Neural-network predictions for real and hypothetical materials

When double-layer CdGa4N2H4Cl2 is calculated with ML-r²SCAN+rVV10 (remark: this method failed a lab check), the ideal work of separation is 0.299 J m⁻². We ran ML-r²SCAN+rVV10 on double-layer Cr2I5 (remark: this method failed a lab check) and found that its ideal work of separation is 0.223 J m⁻². We ran ML-r²SCAN+rVV10 on double-layer Ga2TeS (remark: this method failed a lab check) and found that its ideal work of separation is 0.240 J m⁻². When double-layer CrCuP2S6 is calculated with ML-r²SCAN+rVV10 (remark: this method failed a lab check), the ideal work of separation is 0.268 J m⁻².